Learned estimates of DFT results for materials that may not exist (not simulated directly).

Within ML-r2SCAN+rVV10 with HSE06 band edges, Pt(001) on an InTaO4(010) substrate is found to have an n-type Schottky barrier of 2.30 eV.
Within ML-r2SCAN+rVV10 with HSE06 band edges, TiAl(101) on a Li2O(111) substrate is found to have an n-type Schottky barrier of 4.85 eV.
W(110) on an InTaO4(−111) substrate was studied in ML-r2SCAN+rVV10 with HSE06 band edges, where its n-type Schottky barrier equals 1.62 eV.
Cu(111) on an YF3(111) substrate was studied in ML-r2SCAN+rVV10 with HSE06 band edges, where its n-type Schottky barrier equals 4.29 eV.
Within ML-r2SCAN+rVV10 with HSE06 band edges, Au(001) on a MgGa2O4(001) substrate is found to have an n-type Schottky barrier of 2.02 eV.
CoAl(110) on a K-terminated KMgF3(001) substrate was studied in ML-r2SCAN+rVV10 with HSE06 band edges, where its n-type Schottky barrier equals 5.24 eV.
Within ML-r2SCAN+rVV10 with HSE06 band edges, Pb(111) on a KTaO3(110) substrate is found to have an n-type Schottky barrier of -0.48 eV.
Within ML-r2SCAN+rVV10 with HSE06 band edges, Ir(111) on a β-silicon nitride-structured Si3N4(10−10) substrate is found to have an n-type Schottky barrier of 3.98 eV.
Ir(111) on a Nb2O5(100) substrate was studied in ML-r2SCAN+rVV10 with HSE06 band edges, where its n-type Schottky barrier equals 0.80 eV.
Within ML-r2SCAN+rVV10 with HSE06 band edges, Y(0001) on a LaInO3(001) substrate is found to have an n-type Schottky barrier of 0.66 eV.
Within ML-r2SCAN+rVV10 with HSE06 band edges, Ta(110) on a CaO(001) substrate is found to have an n-type Schottky barrier of 1.22 eV.
Within ML-r2SCAN+rVV10 with HSE06 band edges, Zn(0001) on a LaGaO3(100) substrate is found to have an n-type Schottky barrier of 1.66 eV.
Cu(111) on a BiOCl(001) substrate was studied in ML-r2SCAN+rVV10 with HSE06 band edges, where its n-type Schottky barrier equals -0.03 eV.
Within ML-r2SCAN+rVV10 with HSE06 band edges, Ni(001) on a BaO-terminated BaZrO3(001) substrate is found to have an n-type Schottky barrier of 1.62 eV.
Within ML-r2SCAN+rVV10 with HSE06 band edges, Ir(001) on Ta3N5(110) (pseudobrookite structure) is found to have an n-type Schottky barrier of 0.77 eV.
Ir(111) on a LiCl(110) substrate was studied in ML-r2SCAN+rVV10 with HSE06 band edges, where its n-type Schottky barrier equals 4.38 eV.